# Surrogate-model predictions for known or invented materials

## BaNi2P2 [I4/mmm]
ML-r2SCAN results
Pugh ratio (K/G): 1.99